Estimates only: a machine-learned model predicted what each named method would give, and no value below is a calculation or measurement. Some random noise has been added.

The ML-predicted HSE06 data give the neutral-pair binding energy for the nearest-neighbour pair of substitutional Mg on the Al site and Hf at a site normally held by La in rhombohedral LaAlO3 as about 4.7 eV.
For the Pt(111)/IrO2(110) (rutile structure) interface after the addition of 7.5 S atoms per square nanometre (remark: this method has passed no lab check, and failed one on pairs that react), the work of separation after relaxation expected from ML-predicted r2SCAN+rVV10 is 1.2 J/m2.
Based on ML-predicted HSE06, the pairwise binding energy for the Y-on-Mo substitution immediately neighbouring an added Mn atom on top of the layer in monolayer MoS2 (remark: all defects neutral) is estimated at about 2.4 eV.
For reference, the ML-predicted HSE06 binding energy for one H atom in place of a host S atom adjacent to substitutional Mn on the W site in monolayer WS2 (remark: all defects neutral) is about 1.5 eV.
Entry for a single H atom replacing Si and an interstitial Sc atom in adjacent positions in the silicon lattice: ML-predicted HSE06 binding energy (drop in energy from two distant neutral defects to one neutral pair) = 3.53 eV.
The binding energy (neutral pair relative to its separate neutral parts, positive if bound) that ML-predicted HSE06 assigns to SiO2 (P3221) containing substitutional Re on the Si site and the Ge_Si substitutional defect as nearest neighbours is about 0.89 eV.
The ML-predicted HSE06 data give the pair dissociation energy (energy needed to split the neutral pair into isolated neutral defects) for a single C atom replacing O immediately neighbouring P on the Ti sublattice in anatase TiO2 as about 2.5 eV.
Note on the S_i defect placed at the amorphous Al2O3-on-Si(001) interface (remark: an idealized interface; a learned potential made the glass): bulk-to-interface segregation energy with ML-predicted r2SCAN is -1.6 eV.
Property: binding energy (drop in energy from two distant neutral defects to one neutral pair); system: the 1NN complex of the Br-on-N substitution with one S atom in an interstitial position in BN (P63/mmc); ML-predicted HSE06 value: about 7.1 eV.
In the case of N at an interstitial site at the boundary between Si(001) and a film of amorphous SiO1.22N0.52 (remark: an idealized interface; a learned potential made the glass), the interface segregation energy (lowest-energy interface site minus semiconductor bulk site) from ML-predicted r2SCAN is -0.85 eV.
